These calculated values have been blurred a little, so none is exact.

Result for cubic TmIn3(110)/orthorhombic YScO3(100) (remark: this method failed a lab check: a barrier's change between two metals on one substrate; 4f levels left out), approximate r²SCAN+rVV10 with HSE06 band edges level, Ec − EF at the interface: 2.2 eV.
Result for Cl migration by the vacancy mechanism in Al2O3 (C2/m, θ-phase, on O's site, paired with a vacancy of O, charge +3), approximate r2SCAN meta-GGA level, highest TS energy among impurity hops: 1.88 eV.
Approximate r²SCAN+rVV10 with HSE06 band edges Ec − EF at the interface for cubic LaS(100)/orthorhombic Sr2SnS4(100) (remark: this method failed a lab check: a barrier's change between two metals on one substrate): about 0.2 eV.
What does approximate PBE0 give for the pair binding energy (energy cost of separating the pair) for (F_O-V_Y) (q = +1) from F_O (q = +1) + V_Y (q = 0) of F on O's site next to a vacancy of Y in cubic Y2O3 (Ia-3) (remark: the host may rearrange around F_O–v_Y(+1))? about 1.1 eV.
This section concerns W Σ9(114) GB + O_i (site 1, 2× cell), whose grain boundary segregation energy per defect in approximate r²SCAN (Ansatz, on a learned potential's structure, mesh ang: 32, spin orbit: True) is -2.4 eV.
The approximate r2SCAN meta-GGA upper limit on E_mig for 3D diffusion for Al migration by the interstitial mechanism in YF3 (Pnma, orthorhombic, charge +3) is about 2.4 eV.
Note that the approximate r2SCAN meta-GGA barrier to long-range migration in three dimensions for migration of the Cr interstitial in zinc blende InP (F-43m, 1+ charge state, unpaired electrons: 5) is 0.66 eV.
For N replacing P at the interface between In0.5Al0.5P and the In0.5Ga0.5P(001) substrate (1.55×10¹⁴ per cm²), the approximate HSE06 hybrid DFT relative energy (P site in the 2nd atomic layer of In0.5Al0.5P vs. main interface site) is -0.03 eV.
Evaluating the (+2/+1) charge transition level below the CBM for a substitutional Sr impurity at the Hf site next to a substitutional N impurity at the O site in HfZrO4 (hafnium zirconium oxide) (Pc, an ordered alloy) with approximate HSE06 hybrid DFT gives about 4.32 eV.
